Neural-network predictions for materials that may not exist (not simulated directly):

When the (001) surface of Sn2PdAuCl2 [P21/c] is calculated with ML-RPBE, the adsorption energy of H by RPBE is 0.31 eV. We ran ML-r2SCAN+rVV10 on La3V4In3Sn2Br24 [Cm] and found that its hole mass is 11.9 m_e. When amorphous tellurium silicon hafnium oxide (Si/(Te+Si+Hf) = 0.36, Hf/(Te+Si+Hf) = 0.1) is calculated with ML-r²SCAN (remark: a learned potential made the glass), the static dielectric constant is 12.1. When the (110) surface of Y3IrGe3 [C2/m] is calculated with ML-r2SCAN+rVV10, the work function is 3.14 eV. When a-Ge–Sb–Te–Se (28 at.% Ge, 14 at.% Sb, 45 at.% Te and 13 at.% Se) is calculated with ML-r2SCAN+D3 (remark: a learned potential made the glass), the formation energy is -0.01 eV/atom. When a Mg dopant on a Ga site in AlGa₃N₄ [Cm, monoclinic] is calculated with ML-r2SCAN with HSE06 band edges (remark: further charges may be stable), the transition level above valence band (0/-1) is 0.52 eV. We ran ML-r2SCAN with HSE06's shift on a-Hf–Zr–Se (57 at.% Hf, 20 at.% Zr and 23 at.% Se) (remark: a learned potential made the glass; this method failed a lab check) and found that its predicted Tauc gap is 2.75 eV. When O₅Si₂Sr [C2/c, monoclinic] is calculated with ML-HSE, the predicted band gap is 6.54 eV. We ran ML-HSE06+SOC on the interface of GaAs₁₋ₓSbₓ (x = 0.5625) with In₀.₂₅Al₀.₀₆₂₅Ga₀.₆₈₇₅As (substrate: InSb(001)) (remark: this method failed a lab check) and found that its electron barrier from the first layer into the second is -0.24 eV. We ran ML-r2SCAN on a learned potential's paths on migration of the S vacancy in S₄SnY₅ [I4/m, tetragonal] (path: the easiest) and found that its migration barrier is 2.57 eV. We ran ML-r2SCAN+U on BiLiO₄Sn [Pnma, orthorhombic] and found that its predicted band gap is 3.06 eV. We ran ML-HSE06+SOC on the interface of HgₓMg₁₋ₓSe (x = 0.4375) with InAs (substrate: In₀.₇₅Al₀.₂₅As(001)) (remark: this method failed a lab check) and found that its hole barrier from the first layer into the second is -0.91 eV. We ran ML-r²SCAN on the Sc₂Sb/InAlAs₂ (001) contact and found that its interface energy is -0.58 J/m². We ran ML-r2SCAN+rVV10 on the La (111)/RhSi (110) interface (remark: this method failed a lab check) and found that its work of separation is 3.11 J/m². When a native Zr interstitial in Ca₃O₁₂SrZr₄ [Pnma, orthorhombic] is calculated with ML-DD-RSH-CAM (remark: further charges may be stable), the transition level above valence band (+1/0) is 6.13 eV. When HfNbPt₄ [C2/m, monoclinic] is calculated with ML-r²SCAN, the formation energy is -0.95 eV/atom. We ran ML-r2SCAN+rVV10 on a-La₀.₆₈Zn₀.₃₂Ox (remark: a learned potential made the glass) and found that its Young's modulus is 78 GPa. When monolayer BiOBr on As(01-12) is calculated with ML-r2SCAN+rVV10, the unrelaxed work of separation is 0.27 J/m². When Cu₃TiZn₄ [Pmma, orthorhombic] is calculated with ML-r²SCAN, the predicted band gap is 0.00 eV. We ran ML-r²SCAN on Zr2GeSi [Amm2] and found that its resistivity at 300 K is 21.2 μΩ cm. When Si0.46875Ge0.53125/Si on Si0.3125Ge0.6875(001) is calculated with ML-HSE06+SOC (remark: this method failed a lab check), the electron barrier from the first layer into the second is -0.48 eV. When a Ho dopant on a Mg site in rubidium magnesium fluoride (RbMgF₃) [P6₃/mmc, hexagonal] is calculated with ML-DD-RSH-CAM (remark: further charges may be stable; 4f levels left out), the transition level above valence band (+1/0) is 8.97 eV. We ran ML-r²SCAN on Ge₃Ho₃Pd [C2/m, monoclinic] and found that its formation energy is -1.02 eV/atom. We ran ML-r²SCAN on HLuTe [P6̄m2, hexagonal] and found that its electron effective mass is 0.36 m_e.